1. Cs₄Bi₂O₅ in P2₁/m: ML-r2SCAN+U (remark: without LO-TO splitting) highest optical phonon frequency at Γ 636 cm⁻¹